Crystal  Symmetry  Method  Volume-specific absorption cross-section σ$_{abs}$/V of a small sphere in H₂O (400–700 nm) [μm²/μm³]
CaBeSi  P4/nmm  ML-r²SCAN  8.93
ordered Ba$_{0.5}$Ca$_{0.5}$AuIn  No. 164  ML-r²SCAN  27.4
Ba$_3$MnGa  No. 69  ML-r²SCAN  27.6
Er3Al6Co5Ni7Os6  R-3m  ML-r²SCAN  14.3
Ba$_6$RhAu$_3$  No. 14  ML-r²SCAN  34.4
KLaYCu9  R-3m  ML-r²SCAN  25.1
Rh$_9$Pd$_3$B$_5$  No. 189  ML-r²SCAN  16.8
Y$_6$SnMg  No. 123  ML-r²SCAN  23.7
SrIrP  No. 109  ML-r²SCAN+rVV10  20.9
Rb$_2$VGa$_3$Zn$_4$  No. 115  ML-r²SCAN  14.2
Ba$_3$Ga$_2$Sn$_4$Bi$_{18}$  No. 123  ML-r²SCAN  11.6
La$_3$Al$_3$Si$_2$  No. 59  ML-r²SCAN  14.7
SrMgZnIn2  I4mm  ML-r²SCAN  15.6
Mg$_2$Cu$_{12}$Ni$_{15}$Pd  No. 35  ML-r²SCAN  18.7
Mo$_6$Ga$_{31}$  No. 2  ML-r²SCAN  7.08
Ti$_2$SbPd$_2$RuGa$_2$  No. 115  ML-r²SCAN  10.4
Ge2Pd4Ga3  C2/m  ML-r²SCAN  16.9
Sn2TaNbTe4  P-6m2  ML-r²SCAN+rVV10  14.1
SrCa2MgIr  P4/mmm  ML-r²SCAN  31.1
Na$_2$Sr$_2$GaAg$_3$  No. 12  ML-r²SCAN  38.7
SrTi10Sn2Pb3  Imm2  ML-r²SCAN  15.0
Li4PdSe4  I-42m  ML-r²SCAN  29.5
Fe$_3$Pd$_5$  No. 65  ML-r²SCAN  13.6
AlOsP  No. 189  ML-r²SCAN  9.5